Estimates, from a fitted model

For each compound: ML-estimated average atomic volume [Å^3]; ML-estimated melting temperature [K]; ML-estimated indentation hardness [GPa]; ML-estimated elastic modulus [GPa]; ML-estimated bulk modulus B [GPa]
K0.9Na0.1 intermetallic, 70.2 357 0.12 2.8 3.67
BaO7P2Sr, 14.74 1596 3.9 79 61
KNaO, 17.13 1044 1.5 51 40.5
strontium zirconium platinum oxide Sr2ZrPtO6 (Fm-3m, no. 225), 12.95 2461 10 200 170
AlB16Te4S8Br8F8, 22.8 581 2.1 16 11.2
CuH4C3NCl (P-1, no. 2), 11.13 560 1.9 24 17.7
zinc gallium bismuth oxide ZnGaBiO4, 13.39 1351 5.5 110 89
F5IOs, 18.31 476 2.2 22 13.5
potassium neodymium fluoride K3NdF6, 18.99 1278 1.1 41 34.5
PPrRu, 19.48 1969 6.0 130 124
SrPtAl intermetallic, 22.5 1563 5.0 80 75
BF3O3Y2, 11.60 1706 7.0 150 131
AuClO5, 14.64 420 1.6 26 17.8
neodymium iron sulfide NdFeS3, 19.64 1504 3.2 90 79
barium dysprosium arsenide BaDy5As3, 27.0 2005 3.5 90 61
Mo6Na3O38Si10, 13.17 1282 7.7 90 61
CFKMgO3, 12.47 1259 3.0 90 65
NaKGe4S9, 24.1 852 1.8 33 23.6
C3F6I4N2Ta, 23.0 476 1.7 15 9.9
rubidium aluminum phosphide Rb3AlP2, 33.0 1027 1.6 23 20.4
barium lutetium aluminum oxide BaLuAlO4, 14.49 2102 7.5 150 116
FNiSbSr, 19.84 1299 3.3 71 65
cesium yttrium silver fluoride Cs2YAgF6, 19.30 1081 1.7 45 44.3
As2C12F21S2, 13.86 301 1.5 10 8.0